Neural-network predictions for real and hypothetical materials:

| crystal | symmetry | theory | static dielectric constant |
|---|---|---|---|
| cubic Be$_{7}$SrTe$_{8}$ | F$\bar{4}$3m, No. 216 | ML-r2SCAN and r2SCAN+rVV10 | 9.1 |
| orthorhombic TiNaLiO$_{3}$ | Cmcm, No. 63 | ML-HSE | 13.8 |
| orthorhombic ordered In$_{0.2}$Al$_{0.8}$Sb | Imm2, No. 44 | ML-r2SCAN and r2SCAN+rVV10 | 12.2 |
| orthorhombic SnHf$_{3}$Sr$_{3}$S$_{10}$ | Pnn2, No. 34 | ML-r2SCAN and r2SCAN+rVV10 | 35.2 |
| monoclinic In$_{3}$TlSe$_{5}$ | C2/m, No. 12 | ML-r²SCAN | 26.2 |
| Cs2HgGeTe4 | I-42m | ML-r2SCAN+rVV10 | 10.5 |
| orthorhombic MoW$_{2}$Y$_{2}$O$_{12}$ | P2$_{1}$2$_{1}$2$_{1}$, No. 19 | ML-HSE | 6.9 |
| Na2S2 | P-62m | ML-r²SCAN | 6.26 |
| monoclinic SbAsO$_{4}$ | P2$_{1}$/m, No. 11 | ML-r2SCAN and r2SCAN+rVV10 | 16.3 |
| cubic Bi$_{4}$Ag$_{3}$Y$_{3}$ | I$\bar{4}$3d, No. 220 | ML-r2SCAN and r2SCAN+rVV10 | 36.5 |
| orthorhombic TlK$_{3}$P$_{2}$ | Ibam, No. 72 | ML-r2SCAN and r2SCAN+rVV10 | 12.4 |
| orthorhombic AlZnAsSe | Pmm2, No. 25 | ML-r2SCAN and r2SCAN+rVV10 | 10.2 |